Learned estimates of DFT results for real and hypothetical materials (not first-principles results).

We ran ML-r²SCAN+rVV10 on bilayer VOF3 (remark: this method failed a lab check) and found that its interlayer separation energy is 0.230 J/m^2. When two-layer AlTe2 is calculated with ML-r²SCAN+rVV10 (remark: this method failed a lab check), the interlayer separation energy is 0.284 J/m^2. We ran ML-r²SCAN+rVV10 on two-layer ZrTe (remark: this method failed a lab check) and found that its interlayer separation energy is 0.493 J/m^2. When two-layer MnPS3 is calculated with ML-r²SCAN+rVV10 (remark: this method failed a lab check), the interlayer separation energy is 0.247 J/m^2. When two-layer NbOsTe4 is calculated with ML-r²SCAN+rVV10 (remark: this method failed a lab check), the interlayer separation energy is 0.374 J/m^2. We ran ML-r²SCAN+rVV10 on two-layer TaI2 (remark: this method failed a lab check) and found that its interlayer separation energy is 0.255 J/m^2. We ran ML-r²SCAN+rVV10 on bilayer La2GeI2 (group 166) (remark: this method failed a lab check) and found that its interlayer separation energy is 0.197 J/m^2. When two-layer MnGeTe3 is calculated with ML-r²SCAN+rVV10 (remark: this method failed a lab check), the interlayer separation energy is 0.325 J/m^2. When bilayer SnBi2Se4 is calculated with ML-r²SCAN+rVV10 (remark: this method failed a lab check), the interlayer separation energy is 0.297 J/m^2. When two-layer ScBr3 is calculated with ML-r²SCAN+rVV10 (remark: this method failed a lab check), the interlayer separation energy is 0.179 J/m^2. We ran ML-r²SCAN+rVV10 on two-layer Mg(OH)2 (remark: this method failed a lab check) and found that its interlayer separation energy is 0.553 J/m^2. We ran ML-r²SCAN+rVV10 on bilayer Ta2CSe2 (remark: this method failed a lab check) and found that its interlayer separation energy is 0.382 J/m^2. We ran ML-r²SCAN+rVV10 on two-layer VOsS4 (remark: this method failed a lab check) and found that its interlayer separation energy is 0.372 J/m^2. We ran ML-r²SCAN+rVV10 on two-layer ZrGeTe4 (remark: this method failed a lab check) and found that its interlayer separation energy is 0.347 J/m^2. When two-layer Lu2I5 is calculated with ML-r²SCAN+rVV10 (remark: this method failed a lab check), the interlayer separation energy is 0.206 J/m^2. When bilayer TaSe3 is calculated with ML-r²SCAN+rVV10 (remark: this method failed a lab check), the interlayer separation energy is 0.381 J/m^2. When two-layer Cu3Se2O6Br2 is calculated with ML-r²SCAN+rVV10 (remark: this method failed a lab check), the interlayer separation energy is 0.257 J/m^2. We ran ML-r²SCAN+rVV10 on two-layer PtTeS (remark: this method failed a lab check) and found that its interlayer separation energy is 0.359 J/m^2. When bilayer Zr2AsTe2 is calculated with ML-r²SCAN+rVV10 (remark: this method failed a lab check), the interlayer separation energy is 0.359 J/m^2. We ran ML-r²SCAN+rVV10 on bilayer LiSbF2Se2 (remark: this method failed a lab check) and found that its interlayer separation energy is 0.274 J/m^2. When two-layer VBa2Te2 is calculated with ML-r²SCAN+rVV10 (remark: this method failed a lab check), the interlayer separation energy is 0.292 J/m^2. We ran ML-r²SCAN+rVV10 on two-layer TiNi2Te3 (remark: this method failed a lab check) and found that its interlayer separation energy is 0.362 J/m^2. We ran ML-r²SCAN+rVV10 on two-layer HfTaSe4 (remark: this method failed a lab check) and found that its interlayer separation energy is 0.331 J/m^2. We ran ML-r²SCAN+rVV10 on two-layer ZnPSe3 (remark: this method failed a lab check) and found that its interlayer separation energy is 0.260 J/m^2. When two-layer Ag3TeO3(OF) is calculated with ML-r²SCAN+rVV10 (remark: this method failed a lab check), the interlayer separation energy is 0.451 J/m^2. When two-layer TaIr2Te3 is calculated with ML-r²SCAN+rVV10 (remark: this method failed a lab check), the interlayer separation energy is 0.386 J/m^2. When two-layer TiGeTe is calculated with ML-r²SCAN+rVV10 (remark: this method failed a lab check), the interlayer separation energy is 0.462 J/m^2. We ran ML-r²SCAN+rVV10 on two-layer Sr2SnO3Te (remark: this method failed a lab check) and found that its interlayer separation energy is 0.331 J/m^2. We ran ML-r²SCAN+rVV10 on bilayer Zn3In2S6 (remark: this method failed a lab check) and found that its interlayer separation energy is 0.501 J/m^2. We ran ML-r²SCAN+rVV10 on two-layer SrAl2S4 (remark: this method failed a lab check) and found that its interlayer separation energy is 0.293 J/m^2. We ran ML-r²SCAN+rVV10 on two-layer BiNi2Te3 (remark: this method failed a lab check) and found that its interlayer separation energy is 0.535 J/m^2. When two-layer GeO is calculated with ML-r²SCAN+rVV10 (remark: this method failed a lab check), the interlayer separation energy is 0.439 J/m^2.